The numbers that follow are not calculations or measurements: all are machine-learned estimates of what the specified method would give. Some random noise has been added.

Estimated HSE06 predicts the pair binding energy for neutral pair from neutral constituents (> 0 is attractive) for a fluorine–hafnium defect pair (F_C–Hf_i) in 4H-silicon carbide (P63mc) to be 3.31 eV.
We consider the vacancy–molybdenum complex (V_As–Moᵢ) in zinc-blende AlAs (F4̄3m, #216), for which the estimated HSE06 binding energy (positive if they attract) (between neutral defects) is 1.9 eV.
Our estimated HSE06 estimate of the binding energy for neutral pair from neutral constituents (> 0 is attractive) for the (Br<sub>O</sub>–C<sub>i</sub>) defect complex in cuprite (Cu<sub>2</sub>O) is about 1.2 eV.
For reference, the estimated HSE06 binding energy (positive if they attract) (between neutral defects) for an aluminum–phosphorus defect pair (Al(i)–P(O)) in antiferrodistortive STO is 3.5 eV.
Our estimated HSE06 estimate of the pairing energy for neutral defects (positive means attraction) for a pair made of Fe replacing Hf and interstitial O (Fe(Hf)–O(i)) in m-HfO2 is about 1.0 eV.
For the binding energy (neutral defects, energy released on pairing) for Sb on O's site next to interstitial vanadium in hexagonal La2O3 (P-3m1), the estimated HSE06 value is 3.4 eV.
Within the estimated HSE06 approximation, the binding energy (positive if they attract) (between neutral defects) for a zirconium–platinum defect pair (Zr_Al–Pt_i) in wurtzite AlN takes the value 1.2 eV.
The table lists the estimated HSE06 E_b (> 0 is attractive) for neutral pair from neutral constituents for a defect pair of a cobalt-on-hafnium substitution and a nitrogen-on-oxygen substitution (Co_{Hf}–N_{O}) in orthorhombic HfO₂ (hafnium dioxide) (Pca2₁, No. 29) as 1.4 eV.
Checked the estimated HSE06 binding energy (positive if they attract) (between neutral defects) for the B-Hf pair (B_W–Hf_W) in 2H-tungsten diselenide and got 0.9 eV.
Note that the estimated HSE06 binding energy (positive if they attract) (between neutral defects) for the Bᵢ–Bᵢ complex in GaSb-I is about 2.6 eV.
Method: estimated HSE06; property: pair binding energy (neutral defects, positive if bound); structure: a vacancy of O next to Zr on Cu's site in Cu2O (Pn-3m); value: 0.39 eV.
Within estimated HSE06, the defect-defect binding energy for an added Mn atom on top of the layer and an added F atom on top of the layer side by side in 1L-MoS<sub>2</sub> (remark: all defects neutral) comes to 4.4 eV.
In the case of interstitial Al next to interstitial Mn in beta-Si3N4 (P63/m), the Eb (neutral pair from neutral constituents, > 0 is attractive) from estimated HSE06 is about 1.67 eV.
For the (Ba<sub>Hf</sub> + Mo<sub>i</sub>) complex in monoclinic hafnium oxide, the binding energy (neutral pair from neutral constituents, > 0 is attractive) expected from estimated HSE06 is about 5.68 eV.
In the case of the Cl_i-Cu_i complex in molybdenite (molybdenum disulphide) (P63/mmc), the E_b (neutral pair from neutral constituents, isolated defects minus complex) from estimated HSE06 is 1.1 eV.
